# A fitted model's guesses for known or invented materials

Calculations on triclinic H17ILi15O2 in P-1, triclinic with ML-r2SCAN + spin-orbit coupling yield a SOC-induced conduction-band spin splitting of 0 meV. With ML-DFT (r2SCAN), we obtain for RbAg3Te2 in C2/m a largest frequency gap in the phonon band structure of 3 cm⁻¹. With ML-r2SCAN+rVV10, we obtain for orthorhombic AsAuS3Sn in Pmm2, orthorhombic an incompressibility K of 29 GPa. With ML-DFT (r2SCAN), we obtain for triclinic Ag3F34Fe8Ra in P-1, triclinic a maximum on-site magnetic moment of 4 μB. With ML-DFT (r2SCAN), we obtain for tetragonal RuSc5Sr4 in P4/mmm, tetragonal a mean-field estimate of the ordering temperature of 160 K. With ML-DFT (r2SCAN), we obtain for tetragonal GeLa4Sn2 in I4/mmm, tetragonal an imaginary part of the interband dielectric function at 1 eV of 24. Calculations on tetragonal In2MgMn2Sn3 in P4/mmm, tetragonal with ML-DFT (r2SCAN) yield a 400–700 nm absorption cross section per volume of a sphere in water in the small-particle limit of 11 μm²/μm³. Calculations on C8H13NSe3 in P-1 with ML-r2SCAN+rVV10 shifted to the HSE06 gap yield an absorption coefficient at 589 nm from direct transitions of 0 per μm. Calculations on monoclinic FeMo8O32Zr7 in C2, monoclinic with ML-r2SCAN+U yield a C44 of 98 GPa. With ML-r2SCAN shifted to the HSE06 gap, we obtain for tetragonal Cs2EuF6K in I4/m, tetragonal a direct absorption onset at α = 10 μm⁻¹ of 8.8 eV. With ML-r2SCAN+U, we obtain for rhombohedral AlNi2O6Rb in R-3, rhombohedral (temperature: 300 K) a frequency ω at which the normalized cumulative κL reaches 90% of 342 cm⁻¹. Calculations on Ru(0001) on LiYF4(112) (scheelite structure) with ML-r2SCAN+rVV10 (remark: this method failed a lab check) yield a wetting angle θ of 144 deg. With ML-DFT (r2SCAN), we obtain for Zr3BBi in Cmcm a mass per unit volume of 8.1 g/cc. With ML-DFT (r2SCAN), we obtain for Y2Rh4Al3Sn in P-4m2 a C66 of 44 GPa. With ML-DFT (r2SCAN), we obtain for Ca2ZnAu4Si3 in P-4m2 a mass per unit volume of 9.0 g/cc. Calculations on orthorhombic Rh4Sn3Sr2 in Cmce, orthorhombic with ML-DFT (r2SCAN) yield a Young's modulus of 108 GPa. With ML-r2SCAN shifted to the HSE06 gap, we obtain for orthorhombic Cs2F4OS in Cmcm, orthorhombic an estimated absorption onset energy minus bandgap of 0.03 eV. Calculations on orthorhombic Ir29Pt7 in Pmm2, orthorhombic with ML-DFT (r2SCAN) yield a net spin moment of 0.00 Bohr magnetons per atom. With ML-r2SCAN shifted to the HSE06 gap, we obtain for CsTlRh2S4 in P-6m2 a direct absorption onset at α = 1 μm⁻¹ of 1.9 eV. With ML-r2SCAN + spin-orbit coupling, we obtain for KNa2LiH4 in Cmcm a r2SCAN+SOC band gap of 4.2 eV. With ML-DFT (r2SCAN), we obtain for BaSr4In2 in R-3m a −ε′/ε″ (633 nm) of 0.1. With ML-r2SCAN shifted to the HSE06 gap, we obtain for orthorhombic CsLa2NaO4 in Cmcm, orthorhombic an index of refraction for c-polarized light (589 nm) of 1.9. With ML-DFT (r2SCAN), we obtain for Pb(Se3)Br in P21/m a vibrational free energy at 298 K of -68 meV per atom. Calculations on Mg3Pd5Ag in P63/mcm with ML-DFT (r2SCAN) yield a ρ·λ of 14 ×10⁻¹⁶ Ω m². With ML-r2SCAN+rVV10, we obtain for C12H15Br3 in P-1 a hole density-of-states effective mass of 6 mₑ. Calculations on rhombohedral C9Na4Se3 in R3, rhombohedral with ML-DFT (r2SCAN) yield an average volume per atom of 18 Å³ per atom. With ML-r2SCAN+rVV10, we obtain for Pnnm FeP2(010) on I41/amd Mo2N(100) a minimum distance across the interface d_min of 2.3 angstrom. Calculations on B2SbP in P-4m2 with ML-r2SCAN+rVV10 yield a mean vibrational frequency of 439 cm⁻¹. Calculations on LaIrCuSb2 in I-4m2 with ML-DFT (r2SCAN) yield a mass per unit volume of 10 g/cc. Calculations on trigonal Ru8TaTi6Zr4 in P-3m1, trigonal with ML-DFT (r2SCAN) yield a spin polarisation of the current of 2 %. Calculations on triclinic Ca4Li5MnO10 in P-1, triclinic with ML-r2SCAN+U shifted to the HSE06 gap yield a direct absorption onset at α = 1 μm⁻¹ of 1.6 eV. Calculations on triclinic Ba4F35In9Te3Zn3 in P-1, triclinic with ML-DFT (r2SCAN) yield an effective electron mass in the c direction of 0.5 mₑ.